According to ML-r²SCAN, the pseudobrookite Ga₂TiO₅(110) surface has an ionization energy of 7.09 eV.

At the ML-r²SCAN level, the TlWO₄Cl(101̄) surface in P1̄ shows an ionization energy of 8.18 eV.

According to ML-r²SCAN, the (11-20) surface of CaMgSc4O8 in R3m has an ionization energy of 5.28 eV.

According to ML-r²SCAN, the Sr₁₄Al₂Te₈O₄₁(011) surface in C222₁ has an ionization energy of 5.28 eV.

At the ML-r²SCAN+rVV10 level, the germanium(IV) sulfide(001) surface in P4₂/nmc shows an ionization energy of 6.00 eV.

At the ML-r²SCAN level, the BeHgSi₂As₄(100) surface in I4̄ shows an ionization energy of 5.14 eV.

According to ML-r²SCAN, the (11-2) surface of K2Li2TiO4 in P21/c has an ionization energy of 4.35 eV.

At the ML-r²SCAN level, the NaSi₂N₃(101̄1) surface in P6₁ shows an ionization energy of 4.17 eV.

According to ML-r²SCAN, the SrCdBe(SeO₄)F₄(100) surface in I4̄m2 has an ionization energy of 8.34 eV.

At the ML-r²SCAN level, the (131) surface of Li2PtS3 in C2/m shows an ionization energy of 5.52 eV.

According to ML-r²SCAN, the (001) surface of Ba2FeTaO6 in P21/c has an ionization energy of 3.67 eV.

According to ML-r²SCAN+rVV10, the GeLa₂Se₄(100) surface in I4̄2d has an ionization energy of 4.81 eV.